Values estimated by a neural network for possibly hypothetical materials (not first-principles results):

With ML-r2SCAN, we obtain for FeGa$_{2}$Ni (P4/mmm) a daylight through a 10 nm film of 25.7 %. Calculations on Ca$_{2}$Cu$_{4}$Ge$_{3}$Pd (P$\bar{4}$m2) with ML-r2SCAN yield a daylight through a 10 nm film of 37.3 %. With ML-r2SCAN, we obtain for C$_{4}$Hf$_{2}$Ta (Fd$\bar{3}$m) a daylight through a 10 nm film of 36.4 %. With ML-r2SCAN, we obtain for NNbSnTi$_{2}$ (Cmcm) a daylight through a 10 nm film of 25.0 %. With ML-r2SCAN, we obtain for Cr$_{2}$Te$_{3}$ (R$\bar{3}$) a daylight through a 10 nm film of 38.3 %. Calculations on Al$_{6}$Ba$_{2}$Co$_{2}$FeNb (P4/mmm) with ML-r2SCAN yield a daylight through a 10 nm film of 27.6 %. With ML-r2SCAN, we obtain for Fe$_{7}$Ga$_{2}$Ge$_{3}$ (I4$_{1}$/acd) a daylight through a 10 nm film of 24.5 %. Calculations on Ag$_{6}$PtTa$_{2}$ (C2/m) with ML-r2SCAN yield a daylight through a 10 nm film of 24.1 %. Calculations on SnSe (Fm-3m) with ML-r2SCAN+rVV10 yield a daylight through a 10 nm film of 9.2 %. Calculations on CrGaW$_{2}$ (P4/mmm) with ML-r2SCAN yield a daylight through a 10 nm film of 13.7 %. With ML-r2SCAN, we obtain for Au$_{2}$Ga$_{2}$MgY (P$\bar{3}$m1) a daylight through a 10 nm film of 37.4 %. Calculations on La4YN4 (Pbam) with ML-r2SCAN yield a daylight through a 10 nm film of 69.7 %. Calculations on LiPtRuW (F$\bar{4}$3m) with ML-r2SCAN yield a daylight through a 10 nm film of 13.1 %. Calculations on CIn$_{2}$OSc$_{6}$ (Fm$\bar{3}$m) with ML-r2SCAN yield a daylight through a 10 nm film of 22.9 %. With ML-r2SCAN, we obtain for Ag$_{3}$GaTi$_{2}$ (Cm) a daylight through a 10 nm film of 25.2 %. Calculations on MoTa$_{7}$ (C2/m) with ML-r2SCAN yield a daylight through a 10 nm film of 30.8 %.